# Machine-learning estimates for possibly hypothetical materials

Formula; Space group; System; Method; Ionization energy [eV]
Ag2CaGeS4; I-42m; (100) surface, from the bulk band edges; ML-hybrid DFT (HSE06); 6.15
cesium sulfate (Cs2SO4); Pnma; (102) facet, from the bulk band edges; ML-r2SCAN+U; 5.89
CdAg2S2; P-3m1; (10-11) facet, from the bulk band edges; ML-hybrid DFT (HSE06); 5.72
silver thiocyanate (AgSCN); P4/mcc; (101) facet, from the bulk band edges; ML-hybrid DFT (HSE06); 6.25